Estimates only: a machine-learned model predicted what each named method would give, and no value below is a calculation or measurement. Some random noise has been added.

Question: For the Cr (110)/rock salt-structured ZrN (110) interface with H at a dose of 1.1e15 cm^-2 (remark: this method has passed no lab check, and failed one on pairs that react), what is the work of separation after relaxation in surrogate r2SCAN+rVV10? Answer: 2.55 J m-2.
For a system consisting of spinel-structured ZnGa₂O₄ (001) coated with CuPd (110), with 1.3e15 atoms/cm² of Cr at the boundary (remark: not checked against measurements), the surrogate DFT (r2SCAN) impurity-modified work of separation is 2.14 J m-2.
The table lists the surrogate DFT (r2SCAN) work of separation for Pd (001) on rock salt-structured CaO (001) with Ti impurities at 3.5e14 cm⁻² trapped beneath the film (remark: not checked against measurements) as 1.33 J m-2.
In surrogate DFT (r2SCAN), the relaxed film-substrate work of separation associated with Au (111) on Ga₂O₃ (112̄0) (corundum type) with O at an areal density of 11.7 nm^-2 between them (remark: not checked against measurements) is 0.5 J m-2.
Based on surrogate r2SCAN+rVV10, the relaxed separation energy per unit area for Co (0001) bonded to monoclinic tungsten trioxide-structured WO₃ (001) with O at a dose of 2.8e14 cm^-2 in between (remark: this method failed a lab check: a work of adhesion's change between two substrates) is estimated at about 1.2 J m-2.
